formula	space group	functional	remark	top zone-centre optical mode [cm-1]
Na2HfNiTeO3	P-1	ML-r2SCAN+U	without LO-TO splitting	657